At the ML-DFT (r2SCAN) level, K2Ba2GaGe2 in R-3m, #166 shows a plasma frequency of 1.81 eV. According to ML-DFT (r2SCAN), La3Pt2V4 in C2/m, #12 has a plasma frequency of 1.91 eV. At the ML-DFT (r2SCAN) level, BaZnIn2Ga2Au3 in Pm-3m, #221 shows a plasma frequency of 5.49 eV. At the ML-DFT (r2SCAN) level, FeTiAlGe in Pmmm, #47 shows a plasma frequency of 3.63 eV. According to ML-DFT (r2SCAN), Tm2Cu2In in P4/mbm, #127 has a plasma frequency of 4.16 eV. At the ML-DFT (r2SCAN) level, Fe2Al3Si3 in P2_1/c, #14 shows a plasma frequency of 1.82 eV. At the ML-DFT (r2SCAN) level, Pt3Au2Ga in Cmmm, #65 shows a plasma frequency of 5.84 eV. According to ML-DFT (r2SCAN), La3Pd4Al2 in C2/m, #12 has a plasma frequency of 3.28 eV. At the ML-DFT (r2SCAN) level, Hf4GaGe7 in Cmcm, #63 shows a plasma frequency of 3.05 eV. According to ML-DFT (r2SCAN), SrLaAl3CuPd2 in P-3 has a plasma frequency of 4.18 eV. At the ML-DFT (r2SCAN) level, Sc2RuNbO in P4/mmm, #123 shows a plasma frequency of 4.30 eV. According to ML-r2SCAN+rVV10, Ni3BiN in I4/mmm has a plasma frequency of 3.80 eV.